# Surrogate-model predictions for materials that may not exist (not calculations)

potassium tetraamidozincate (K2Zn(NH2)4) (space group P-1) was studied in ML-r2SCAN meta-GGA, where its electronic permittivity equals 2.63.
Within ML-r2SCAN meta-GGA, TiCaRu2 (space group Fm-3m) is found to have a shear modulus of 48.2 GPa.